Estimates for ideal, clean interfaces

ML-predicted r²SCAN+rVV10 gives a film of RuAl (110) on LaOCl (001) (matlockite type) (remark: this method failed a lab check: a work of adhesion's change between two substrates) a work of interfacial separation per unit area of 0.6 J/m².
ML-predicted r²SCAN+rVV10 gives a LaMg3 (110)/Th (100) stack an interface separation energy of 1.8 J/m².
ML-predicted r²SCAN+rVV10 predicts that an AlNbO4 (001)/ZrS2 (0001) stack has an interface separation energy of 0.3 J/m².
ML-predicted r²SCAN+rVV10 predicts that a Hf5Ge3 (10-10)/TiRe (110) stack has an interface separation energy of 5 J/m².
ML-predicted r²SCAN+rVV10 predicts that a LiPd (10-10)/CuSe2 (010) stack has an interface separation energy of 1.8 J/m².
ML-predicted r²SCAN+rVV10 predicts that R-3m Sb(0001) on Fd-3m YPt2(110) has an interface separation energy of 1.8 J/m².
ML-predicted r²SCAN+rVV10 predicts that P63/mmc MnBi(10-10) on P212121 BaSiO3(001) (remark: this method failed a lab check: work of separation) has an interface separation energy of 0.3 J/m².
ML-predicted r²SCAN+rVV10 gives a CsF (100)/ZnSe (100) stack an interface separation energy of 0.4 J/m².
ML-predicted r²SCAN+rVV10 gives a TaB2 (0001)/Sc3InN (100) stack an interface separation energy of 3.8 J/m².
ML-predicted r²SCAN+rVV10 gives Pm-3m TmAu(110) on Pm-3m YPt3(111) an interface separation energy of 3.3 J/m².
ML-predicted r²SCAN+rVV10 gives a BaO (100)/GdScO3 (001) stack an interface separation energy of 0.9 J/m².
ML-predicted r²SCAN+rVV10 predicts that Fm-3m PaN(100) on I4/mcm Ta2Ni(110) has an interface separation energy of 3.5 J/m².
ML-predicted r²SCAN+rVV10 predicts that a BaMg2As2 (0001)/hexagonal MoTe2 (0001) stack has an interface separation energy of 0.4 J/m².
ML-predicted r²SCAN+rVV10 predicts that a TaNi2 (110)/YRh2 (100) stack has an interface separation energy of 3.8 J/m².
ML-predicted r²SCAN+rVV10 gives a RbSmSe2 (0001)/Sr3V2O8 (01-12) stack an interface separation energy of 0.4 J/m².
ML-predicted r²SCAN+rVV10 predicts that Pnma SrY2O4(100) on Cmcm InVO4(010) has an interface separation energy of 0.8 J/m².
ML-predicted r²SCAN+rVV10 gives a SiC (110) (F-43m)/InSb (110) stack an interface separation energy of 1.2 J/m².
ML-predicted r²SCAN+rVV10 predicts that a Fe2B (101)/Sr2PdO3 (001) stack (remark: this method failed a lab check: work of separation) has an interface separation energy of 1.2 J/m².
ML-predicted r²SCAN+rVV10 gives a CoPt (101)/In (001) stack an interface separation energy of 2.5 J/m².
ML-predicted r²SCAN+rVV10 gives a WSi2 (101)/NaI (110) stack (remark: this method failed a lab check: work of separation) an interface separation energy of 0.4 J/m².
ML-predicted r²SCAN+rVV10 predicts that a film of Pd (111) on TiAl-terminated Ti3AlN (111) (antiperovskite type) (remark: this method has passed no lab check, and failed one on pairs that react) has a work of interfacial separation per unit area of 5.3 J/m².
ML-predicted r²SCAN+rVV10 gives P63/mmc Be(10-10) on Cmcm TiSi2(001) an interface separation energy of 2.6 J/m².
ML-predicted r²SCAN+rVV10 predicts that a V3Ge (100)/RbAu (110) stack (remark: this method failed a lab check: work of separation) has an interface separation energy of 1.3 J/m².
ML-predicted r²SCAN+rVV10 gives a Ca (100)/NiSb2 (010) stack an interface separation energy of 2.5 J/m².
ML-predicted r²SCAN+rVV10 gives a t-HfO2 (100)/P (010) stack an interface separation energy of 0.4 J/m².
ML-predicted r²SCAN+rVV10 predicts that a SrMg (110)/TaB2 (10-11) stack has an interface separation energy of 1.9 J/m².
ML-predicted r²SCAN+rVV10 gives a CeO2 (110)/Y6WO12 (01-12) stack an interface separation energy of 1.9 J/m².
ML-predicted r²SCAN+rVV10 predicts that a Mg (10-10)/GaSb (100) stack (remark: this method failed a lab check: work of separation) has an interface separation energy of 1.1 J/m².
ML-predicted r²SCAN+rVV10 predicts that a TaSe3 (001)/ScGe (010) stack has an interface separation energy of 1.4 J/m².
ML-predicted r²SCAN+rVV10 gives a Pd2Si (11-21)/LuMg (110) stack an interface separation energy of 3.1 J/m².
ML-predicted r²SCAN+rVV10 predicts that a Li (111)/MgNb2O6 (100) stack (remark: this method failed a lab check: work of separation) has an interface separation energy of 2.1 J/m².
ML-predicted r²SCAN+rVV10 gives a TiTe2 (0001)/Sc2Si2O7 (110) stack (remark: this method failed a lab check: work of separation) an interface separation energy of 0.3 J/m².